Provenance: each value below was estimated by a machine-learned model emulating the named method, and none was calculated or measured. Some random noise has been added.

Surrogate HSE06 | N on the Ge sublattice in the first coordination shell of an interstitial W atom in SiGe | binding energy (separated minus paired, all defects neutral) | 2.7 eV
For Ga(010) bonded to molybdenum disilicide-type WSi2(001) with F impurities at 8.7e14 cm⁻² in between (remark: this method has passed no lab check, and failed one on pairs that react), the separation energy per unit area (after relaxation, impurity kept on the side that minimizes the energy) expected from surrogate r2SCAN+rVV10 is about 0.6 J/m2.
Based on surrogate r2SCAN, the segregation energy (best interface site versus semiconductor bulk, negative values favour pile-up) for the Ti5Si3 (Mn5Si3 type)/Ge(001) heterointerface hosting Al on the Ge sublattice (remark: an idealized interface) is estimated at -0.5 eV.
For the 1NN complex of the Pd interstitial with an interstitial Na atom in CeO2 (Fm-3m), the pair stabilization energy (energy saved by combining two neutral defects into a neutral complex) expected from surrogate HSE06 is 1.5 eV.
Applied to a single Ru interstitial next to one Ti atom in place of a host B atom in BAs (F-43m), surrogate HSE06 gives the pair stabilization energy (energy saved by combining two neutral defects into a neutral complex) as 2.9 eV.
The surrogate r2SCAN value of the interfacial work of separation (both surfaces relaxed, impurity retained by the one that binds it more strongly) for a film of W(110) on Ti5Si3(10-10) (Mn5Si3 structure) with 5.9 S atoms per square nanometre at the interface (remark: not checked against measurements) is 1.44 J/m².
Going by surrogate r2SCAN, the segregation energy (best interface site versus semiconductor bulk, negative values favour pile-up) for one B atom in place of a host Ge atom in the interfacial region of Sn (white tin)/Ge(111) (remark: an idealized interface) should be -0.22 eV.
What does surrogate HSE06 give for the neutral binding energy (referenced to the two isolated neutral defects, positive if pairing is favoured) of interstitial B paired with interstitial Zn at nearest-neighbour distance in C (Fd-3m)? about 3.5 eV.
For the Se_Si substitutional defect where Mo3Ge (A15) meets Si(001) (remark: an idealized interface), the dopant segregation energy (best interface site relative to the semiconductor interior, negative if the interface is preferred) at the surrogate r2SCAN level of theory is -2.19 eV.
At the surrogate HSE06 level, the complex binding energy (sum of the two neutral formation energies minus that of the neutral pair) for Fe on the W sublattice next to one Au atom adsorbed on the sheet in monolayer WSe2 is 1.0 eV.
Using surrogate r2SCAN, we find that the best-site segregation energy for Zr at an interstitial site at the plane of contact between PdCu3 (relaxed from COD 5910109) and Si(110) (remark: an idealized interface) is about -2.9 eV.
In the surrogate HSE06 description of the nearest-neighbour pair of Re substituting for Ge and Bi on a host lattice site in Ge (Fd-3m), the pair dissociation energy (energy needed to split the neutral pair into isolated neutral defects) is 1.0 eV.
Using surrogate HSE06, we find that the pair binding energy (neutral charge states, negative if unbound) for a defect pair in La2O3 (P-3m1) with the C_O substitutional defect next to an empty La lattice site is 2.4 eV.
The relaxed interfacial work of separation obtained with surrogate r2SCAN for an interface holding 2.8e14 atoms/cm² of O between Pt(111) and Ga2O3(100) (β-gallia structure) (remark: not checked against measurements) is 0.06 J/m2.
Checked the surrogate r2SCAN interface segregation energy (lowest-energy interface site minus semiconductor bulk site) for a single Ti interstitial at the boundary between SiGe(110) and a film of Tl (remark: an idealized interface) and got about -1.5 eV.
The surrogate HSE06 value of the neutral complex binding energy for the nearest-neighbour configuration of substitutional Sc on the Ge site and Pt at a site normally held by Si in SiGe is 1.38 eV.
